Machine-learning estimates for real and hypothetical materials (not simulated directly).

Calculations on MnInCrO4 [Imma] with ML-r2SCAN+U yield a gap slope with pressure of 14 meV/GPa. Calculations on monoclinic ScBe₄C₂N [P2₁/m] with ML-DFT (r2SCAN) yield a gap slope with pressure of -5 meV/GPa. With ML-DFT (r2SCAN), we obtain for monoclinic Ba₂AgReO₆ [C2/c] a gap slope with pressure of -33 meV/GPa. With ML-DFT (r2SCAN), we obtain for hexagonal La₄NSe₃Cl₃ [P6₃mc] a gap slope with pressure of -2 meV/GPa. Calculations on cubic CaCr₂Fe₃Tc₄NiO₁₉ [Im3̄] with ML-r2SCAN+U yield a gap slope with pressure of -6 meV/GPa. With ML-r2SCAN+rVV10, we obtain for orthorhombic Na₃WO(SH)S₃ [Pmn2₁] a gap slope with pressure of -44 meV/GPa. Calculations on BeV2O5(SeO3) [Pnma] with ML-DFT (r2SCAN) yield a gap slope with pressure of -8 meV/GPa. Calculations on Li4In4BiSbS12 [Cmce] with ML-DFT (r2SCAN) yield a gap slope with pressure of -6 meV/GPa. With ML-DFT (r2SCAN), we obtain for Ca(OCN)2 [C2/c] a gap slope with pressure of -27 meV/GPa. Calculations on monoclinic Li₄PtGeO₆ [C2] with ML-DFT (r2SCAN) yield a gap slope with pressure of 17 meV/GPa. With ML-r2SCAN+rVV10, we obtain for tetragonal SiAs₂S₅ [P4̄2₁m] a gap slope with pressure of -129 meV/GPa.